These calculated values have been blurred a little, so none is exact.

The approximate DFT-r2SCAN result for the dopant energy at the interface relative to that in bulk Al0.25Ga0.75N of Si in place of Al or Ga at the interface of Al0.25Ga0.75N on GaN(0001) (2.85×10¹⁴ per cm²) is 0.00 eV.
The table lists the approximate DFT-HSE06 (2-/0) transition level below the conduction band for a complex of a Na-for-Cd substitution and a Na-for-Cd substitution in zinc-blende CdTe (F-43m) (remark: a lower state of Na_Cd–Na_Cd(0) may be missing) as about 1.16 eV.
Next is Sn interstitial migration in 4H-SiC (q=+2), where approximate DFT-HSE06 puts the 2D migration barrier in the (0 0 1) plane at 3.77 eV.
For the valence band lineup (ZnS measured from KAuO2) for F-43m ZnS(110) on Pmmm KAuO2(011), the approximate r²SCAN+rVV10 with HSE06 band edges value is about -0.4 eV.
At the approximate DFT-r2SCAN level, the diffusion barrier in the (1 0 0) plane (upper limit) for Cu interstitial migration in orthorhombic Si2N2O (q=0, unpaired electrons: 1) is 3.2 eV.
For a complex of an Al-for-Ga substitution and a Zn-for-Ga substitution in wurtzite GaN, approximate DFT-HSE06 gives the Eb (isolated defects minus complex) for neutral pair from neutral constituents as about 0.04 eV.
For P-3m1 PdTe2(0001) on P-62m CaAgP(10-10) (remark: this method failed a lab check: a barrier's change between two metals on one substrate), we find the approximate r²SCAN+rVV10 with HSE06 band edges Schottky barrier Φn to be about 0.37 eV.
Entry for a Σ5(310) grain boundary in Ir with Cl for its roomy atom: approximate r²SCAN (Ansatz, on a learned potential's structure, mesh ang: 24, spin orbit: True) average segregation energy per defect = about -2.5 eV.
Approximate DFT-HSE06 predicts the Eb (isolated defects minus complex) for Va_B^{3-} + Va_N^{+} ⇌ (Va_B-Va_N)^{2-} for a complex of a vacant B site and a vacant N site in c-BN (remark: v_B(-3) may not be converged; v_N can rearrange into a lower defect) to be 3.88 eV.
In approximate DFT-r2SCAN, the interstitial energy in the Si0.75Ge0.25 interior with respect to the main interface site associated with the Si/Si0.75Ge0.25(001) heterostructure with N replacing an interfacial Ge or Si atom (1.66 x 10^14 cm^-2) (remark: another sort of site lies lower; the alloy is an ordered stand-in; a nearly equal site gives another shift) is -0.40 eV.
Next is manganese in rhodium at 550 K, where approximate DFT-r2SCAN puts the free energy of solute segregation to grain boundaries at about -0.1 eV.
